Q: What does ML-r2SCAN give for a neutral vacant O site (Va(O)) in Ba3HfIr2O9 (space group P6_3/mmc, #194) (oxygen chemical potential at its upper limit)?
A: The defect formation energy is 3.69 eV.

Q: What does ML-r2SCAN give for a neutral vacant N site (Va(N)) in ordered Al0.8In0.2N (space group Pnn2, #34) (nitrogen chemical potential at its upper limit)?
A: The defect formation energy is 4.03 eV.

Q: What does ML-r2SCAN give for a neutral vacant Ti site (Va(Ti)) in Th3TiSi5 (space group P6/mmm, #191) (titanium chemical potential at its upper limit)?
A: The defect formation energy is 2.42 eV.

Q: What does ML-r2SCAN give for a neutral vacant N site (Va(N)) in Hf24Ti12C7N18 (space group P2/m, #10) (nitrogen chemical potential at its upper limit)?
A: The defect formation energy is 3.22 eV.

Task: estimate the ML-r2SCAN result for a neutral Pt vacancy in Pt12In3Al (space group P4/mmm) (Pt-rich).
Answer: defect formation energy 0.80 eV

Task: estimate the ML-r2SCAN result for a neutral O vacancy in C5As6O25 (space group P1) (O-rich).
Answer: defect formation energy 0.98 eV

Task: estimate the ML-r²SCAN+rVV10 result for a neutral Rb vacancy in Rb2Pb2Se3 (space group P21/c) (Rb-rich).
Answer: defect formation energy 2.99 eV

Task: estimate the ML-r2SCAN result for a neutral Fe vacancy in Sc4ZnFe2Co (space group I41/amd) (Fe-rich).
Answer: defect formation energy 0.60 eV